At the ML-r2SCAN, quasi-harmonic to first order level, Y2Ag3PO7 in P63 shows an average linear CTE at room temperature (r2SCAN) of 9 ×10⁻⁶ K⁻¹. At the ML-r2SCAN, quasi-harmonic to first order level, CoSi4Al in I4/mcm, #140 shows an average linear CTE at room temperature (r2SCAN) of 9 ×10⁻⁶ K⁻¹. At the ML-r2SCAN, quasi-harmonic to first order level, MnIr3Al4 in Im-3m shows an average linear CTE at room temperature (r2SCAN) of 9 ×10⁻⁶ K⁻¹. At the ML-r²SCAN level, Y2Sc2Al3InN8 in P21 shows an average linear thermal expansion coefficient at room temperature of 5 ×10⁻⁶ K⁻¹. At the ML-r2SCAN, quasi-harmonic to first order level, LiZrCoSn in F-43m, #216 shows an average linear CTE at room temperature (r2SCAN) of 11 ×10⁻⁶ K⁻¹. According to ML-r²SCAN, SrLaZnPt9 in P4/mmm has an average linear thermal expansion coefficient at room temperature of 11 ×10⁻⁶ K⁻¹. At the ML-r2SCAN, quasi-harmonic to first order level, KGd2ONI2 in Cmme shows an average linear CTE at room temperature (r2SCAN) of 18 ×10⁻⁶ K⁻¹. According to ML-r²SCAN, Dy7Fe7Co3SiB28 in P-3m1, #164 has an average linear thermal expansion coefficient at room temperature of 7 ×10⁻⁶ K⁻¹. According to ML-r2SCAN+rVV10, quasi-harmonic to first order, Rb2LiInBi2 in Ibam, #72 has an average linear CTE at room temperature (r2SCAN) of 24 ×10⁻⁶ K⁻¹. According to ML-r2SCAN, quasi-harmonic to first order, Ga3Co8Ge2Ir3 in R3, #146 has an average linear CTE at room temperature (r2SCAN) of 11 ×10⁻⁶ K⁻¹. At the ML-r2SCAN, quasi-harmonic to first order level, Pb4CdS5 in P3m1 shows an average linear CTE at room temperature (r2SCAN) of 14 ×10⁻⁶ K⁻¹. According to ML-r2SCAN+rVV10, quasi-harmonic to first order, Ag2Sc3AsTe4 in R-3m, #166 has an average linear CTE at room temperature (r2SCAN) of 18 ×10⁻⁶ K⁻¹.